Rough figures, taken from calculations and perturbed at random.

For the Zn impurity in Pd at T = 900 K, we find the approximate r2SCAN meta-GGA segregation free energy at grain boundaries (ΔF_seg) to be about 0.17 eV.
The entry for In in Mo at 750 K records the approximate r2SCAN meta-GGA segregation free energy at grain boundaries (ΔF_seg) as -0.69 eV.
Estimated segregation free energy at grain boundaries (ΔF_seg) for the Os impurity in Ag at T = 450 K (approximate r2SCAN meta-GGA): 0.04 eV.
Estimated segregation free energy at grain boundaries (ΔF_seg) for the P impurity in Pt at T = 800 K (approximate r2SCAN meta-GGA): about -1.4 eV.
The segregation free energy at grain boundaries (ΔF_seg) that approximate r2SCAN meta-GGA assigns to the N impurity in Rh at T = 650 K is -0.88 eV.
This section concerns the Al impurity in Ti at T = 800 K, whose segregation free energy at grain boundaries (ΔF_seg) in approximate r2SCAN meta-GGA is -0.2 eV.
Approximate r2SCAN meta-GGA segregation free energy at grain boundaries (ΔF_seg) for the K impurity in Ag at T = 550 K: -0.9 eV.
The approximate r2SCAN meta-GGA number for the segregation free energy at grain boundaries (ΔF_seg) of the Ti impurity in Ta at T = 900 K is about -0.09 eV.
Our approximate r2SCAN meta-GGA estimate of the segregation free energy at grain boundaries (ΔF_seg) for the N impurity in Cu at T = 500 K is -0.8 eV.
This section concerns the Nb impurity in Al at T = 500 K, whose segregation free energy at grain boundaries (ΔF_seg) in approximate r2SCAN meta-GGA is about -0.9 eV.
Evaluating the segregation free energy at grain boundaries (ΔF_seg) for the Cu impurity in Ti at T = 450 K with approximate r2SCAN meta-GGA gives -0.27 eV.
The segregation free energy at grain boundaries (ΔF_seg) obtained with approximate r2SCAN meta-GGA for the Y impurity in Co at T = 450 K is -2.24 eV.
Result for the Cl impurity in Ir at T = 550 K, approximate r2SCAN meta-GGA level, segregation free energy at grain boundaries (ΔF_seg): -1.67 eV.
Approximate r2SCAN meta-GGA puts the segregation free energy at grain boundaries (ΔF_seg) for the B impurity in Co at T = 700 K at about -2.23 eV.
Result for the H impurity in Ni at T = 550 K, approximate r2SCAN meta-GGA level, segregation free energy at grain boundaries (ΔF_seg): -0.2 eV.
For the segregation free energy at grain boundaries (ΔF_seg) for the Zr impurity in Ti at T = 550 K, the approximate r2SCAN meta-GGA value is about -0.12 eV.
If you need the segregation free energy at grain boundaries (ΔF_seg) for the Pb impurity in Co at T = 500 K, approximate r2SCAN meta-GGA gives about -1.34 eV.
What does approximate r2SCAN meta-GGA give for the segregation free energy at grain boundaries (ΔF_seg) of the Cu impurity in Ag at T = 700 K? 0.0 eV.
